Predictions of a model fitted to DFT (not calculations):

ML-DFT-HSE06 gives B1 Cu1 Se1 Te1 in Cc, no. 9 a predicted smallest direct band-gap energy Eg,dir of 1.92 eV.